ML estimates for materials that may not exist.

formula & functional & remark & threshold shift [V] \\
\hline
amorphous SiO2/HfO2 with an oxide layer of Te & ML-r²SCAN & a learned potential made the glass; this method failed a lab check; the HfO2 is largely crystalline & -0.913 \\
a-SiO$_2$/a-HfO$_2$ heterostructure with a ternary oxide interlayer of 75 cation% Ba and 25 cation% Sn & ML-r²SCAN & a learned potential made the glass; this method failed a lab check; the HfO2 is largely crystalline & -1.099 \\